Surrogate-model predictions

compound; space group; case; functional; result
sapphire (Al2O3); -; Al on O's site next to Cu on Al's site; ML-estimated HSE06; binding energy (positive if they attract) (Al_O(+4) + Cu_Al(-1) → Al_O–Cu_Al(+3)) 4.87 eV
4H-SiC; -; B at a C site next to F substituting for C; estimated HSE06; binding energy of the complex formed via B_C(-1) + F_C(+1) → B_C–F_C(0) 1 eV
monoclinic HfO2; P21/c; F-on-O substitution paired with Cr at an interstitial site at nearest-neighbour distance; ML-predicted HSE06; binding energy (positive if they attract) (F_O(+1) + Cr_i(0) → F_O–Cr_i(+1)) 0.16 eV
beta-Si3N4; P63/m; C on Si's site next to interstitial Na; estimated HSE06; complex binding energy, C_Si(-2) + Na_i(+1) → C_Si–Na_i(-1) 2.83 eV
SiGe, ordered as zinc blende (the real alloy is random); -; interstitial K next to interstitial Ni; ML-predicted HSE06; equilibrium binding energy at mid-gap 0.11 eV
wurtzite GaN; P63mc; beryllium at a gallium site paired with a nitrogen atom at an interstitial site; ML-predicted HSE06; charge-conserving binding energy for Be_Ga(-1) + N_i(+1) → Be_Ga–N_i(0) 1.59 eV
wurtzite BeO; P63mc; Si on the Be site beside N replacing an O atom; surrogate HSE06; binding energy for N_O(-1) + Si_Be(+2) → N_O–Si_Be(+1) 2.86 eV
zinc-blende GaAs; -; W on Ga's site next to a vacancy of Ga; estimated HSE06; pair binding energy (W_Ga(+1) + v_Ga(-2) → W_Ga–v_Ga(-1)) 1.43 eV